Machine-learning estimates, not calculations

P6322 Ni3N(11-21) on Im-3m Fe(110) / ML-estimated r2SCAN+rVV10 / interfacial work of separation: 4.2 J/m²
cubic ThN(100)/orthorhombic CaNb2O6(010) / ML-estimated r2SCAN+rVV10 (remark: this method failed a lab check: work of separation) / interfacial work of separation: 2.2 J/m²
hexagonal LaGa2(10-11)/cubic Mo3Si(110) / ML-estimated r2SCAN+rVV10 / interfacial work of separation: 3.4 J/m²
hexagonal Ti2AlN(0001)/rhombohedral CaPdF6(11-20) / ML-estimated r2SCAN+rVV10 (remark: this method failed a lab check: work of separation) / interfacial work of separation: 6.8 J/m²
cubic RbBr(110)/rhombohedral TeO3(01-12) / ML-estimated r2SCAN+rVV10 / interfacial work of separation: 0.7 J/m²
cubic C(110)/cubic BaSnO3(110) / ML-estimated r2SCAN+rVV10 / interfacial work of separation: 2.4 J/m²
cubic Nb3Sn(100)/cubic TmTl(100) / ML-estimated r2SCAN+rVV10 / interfacial work of separation: 3.1 J/m²
orthorhombic W2C(010)/hexagonal PbI2(0001) / ML-estimated r2SCAN+rVV10 (remark: this method failed a lab check: work of separation) / interfacial work of separation: 1.3 J/m²
hexagonal Ti2GaN(0001)/tetragonal SnO2(100) / ML-estimated r2SCAN+rVV10 (remark: this method failed a lab check: work of separation) / interfacial work of separation: 5.2 J/m²
tetragonal Zr5Te4(110)/cubic Co2MnAl(100) / ML-estimated r2SCAN+rVV10 / interfacial work of separation: 2 J/m²
trigonal CaMg2N2(0001)/rhombohedral ZnPdF6(0001) / ML-estimated r2SCAN+rVV10 / interfacial work of separation: 3.1 J/m²
orthorhombic TiSi(001)/TiO2(101) (I4_1/amd) / ML-estimated r2SCAN+rVV10 (remark: this method failed a lab check: work of separation) / interfacial work of separation: 1.1 J/m²
tetragonal ZnSnAs2(110)/orthorhombic Sr3GeO(100) / ML-estimated r2SCAN+rVV10 / interfacial work of separation: 1.3 J/m²
cubic PtAl(110)/cubic Au(110) / ML-estimated r2SCAN+rVV10 / interfacial work of separation: 3 J/m²
B-terminated rhenium diboride-type ReB2(0001)/AgMg(110) interface / ML-estimated r2SCAN+rVV10 (remark: this method has passed no lab check, and failed one on pairs that react) / interfacial work of separation: 1.8 J/m²
tetragonal Ni3P(110)/cubic Pd(111) / ML-estimated r2SCAN+rVV10 / interfacial work of separation: 3.2 J/m²